Estimates, from a fitted model

Each compound, then its ML-estimated in-plane lattice constant [angstroms]
BaNd0.2La0.8FeCuO5.49 (#123) is 3.94
Sc2RuGa (#123) is 3.31
La5Sb2Si (#140) is 9.8
Gd0.9Tm0.1As3 (P63/mmc) is 7.5
Cu4As3Ir2 (#189) is 7.3
LaV2FO4 (P4/mmm) is 3.95
RbBS2O8 (#82) is 5.74
FeAlDy3S7 (#173) is 9.9
NiCeP (#194) is 4.07
InCoGd3S7 (#173) is 9.7
CrCuSr2O6 (#87) is 5.32
La0.28Pb0.72MnO3 (#167) is 5.83
VAs2SeO9 (#130) is 8.1
CeCsSeS (#166) is 4.44
Cu7Sn2Rb4 (#166) is 5.31
NaEu4(CrN2)3 (Im-3m) is 6.27
Cl3Co3Gd (#227) is 9.6
ErLiSe2 (#166) is 4.07
GaHgBrO2 (#139) is 5.45
Sr2LuSbO6 (Fm-3m) is 7.4
Zn2PbDy2 (#127) is 7.3
Ga2V2 (#229) is 4.21
GdB2Ag3 (P6/mmm) is 5.15
Hf0.2Zr0.8Fe2 (#227) is 7.3